Within ML-r²SCAN+rVV10, a (1 1 0)-oriented surface of orthorhombic SnCo2Hf2Te (Pmc2_1) is found to have an electron work function of 4.05 eV.

The (110) surface of Pb4Pu6O19 (I23) was studied in ML-RPBE, where its E_ad of N using RPBE equals 1.82 eV.

Within ML-r2SCAN, a (01-12)-oriented surface of rhombohedral Y2Si3N6 (R-3c) (from the bulk band edges) is found to have an ionization potential of 4.68 eV.

Within ML-r2SCAN, crystalline V3Pb on amorphous HfSiO4 with 4.5 O/nm² between them (remark: a learned potential made the glass; this method failed a lab check) is found to have an EWF of 4.34 eV.